Calculated results with some random noise added

baddeleyite-type HfO2, N on O's site next to S on O's site
functional: approximate HSE06
remark: N_O–S_O(+7) has rearranged away from the named sites; N_O–S_O(+7) may not be converged; the host may rearrange around N_O(+3); a level of N_O–S_O may be missing
association energy for N_O(+3) + S_O(+4) → N_O–S_O(+7): 1.17 eV